Approximate values from a learned model for real and hypothetical materials (not calculations):

ML-PBEsol+U gives rhombohedral ZnPS₃ (space group R3̄) an ε(0) of 14.0.

ML-r2SCAN gives a (010)-oriented orthorhombic W₂Mo₂C₃ surface (space group Pmn2₁) a workfunction of 4.55 eV.

ML-r²SCAN+rVV10 gives a (110)-oriented cubic CaO surface (space group Fm3̄m) an ionization energy of 4.16 eV.

ML-r2SCAN gives trigonal Nb₉CrGa₁₆Co₃ (space group P3̄m1) a modulus of rigidity of 89 GPa.

ML-r2SCAN predicts that Nb3Tl on amorphous HfO2 (remark: a learned potential made the glass) has an unrelaxed W_ad of 1.31 J m-2.

ML-r2SCAN gives MgTiMo4Zn2 (space group P4/mmm) an unscreened plasma frequency of 3.44 eV.

ML-r²SCAN+rVV10 gives Ba₀.₅₅Hf₀.₄₅O₀.₆₇N₀.₅₂ glass (remark: a learned potential made the glass) a Young's modulus E of 59 GPa.

ML-r²SCAN with HSE06 band edges predicts that Gd_U in tetragonal Li₄UO₅ (space group I4/m) (remark: further charges may be stable; 4f levels left out) has an ε(-/0) − E_v of 1.14 eV.

ML-r2SCAN predicts that W₈₃B₁₇ glass (remark: a learned potential made the glass; the modulus is about 15% above a fully relaxed glass's) has a Young's modulus E of 252 GPa.

ML-r²SCAN with HSE06's shift gives amorphous Hf67Mo33 oxide (remark: a learned potential made the glass; this method failed a lab check) a predicted Tauc bandgap E_g of 3.93 eV.

an ML model of a learned potential gives amorphous Si52Y48 oxynitride with 29% N a mass density of 4.04 g/cm³.

ML-r2SCAN gives In₂O₃-SnO₂-ZnO-Ga₂O₃ glass (molar ratio 44.8:38.8:11.9:4.5) (remark: a learned potential made the glass) a total dielectric constant (electronic + ionic) of 15.5.

an ML model of a dielectric-dependent hybrid + SOC predicts that the junction between SrHf₀.₅Sn₀.₅O₃ and Ba₀.₅Pb₀.₅TiO₃, (001) orientation, at the in-plane lattice constant of PbZrO₃ (remark: this method failed a lab check) has a conduction band offset of Ba₀.₅Pb₀.₅TiO₃ with respect to SrHf₀.₅Sn₀.₅O₃ of -2.69 eV.

ML-r²SCAN with HSE06 band edges predicts that a NbCrN/Si (100) stack, with segregated Te (remark: this method failed a lab check) has a barrier height Φ_Bn of 0.41 eV.

ML-r2SCAN predicts that trigonal Eu₂Mg₃In₇Sn₃ (space group P3̄m1) has an E_form of -0.31 eV/atom.

ML-r²SCAN+rVV10 predicts that the (10-11) surface of Ge4SSe3 (space group R3m) has a specific surface energy of 0.38 J m-2.